amorphous Si0.7Al0.3O1.13N0.48 on monolayer MoS2 | ML-r²SCAN with hybrid band edges (remark: a learned potential made the glass; this method failed a lab check) | conduction band discontinuity ΔE_c (positive if higher in the insulator) 2.5 eV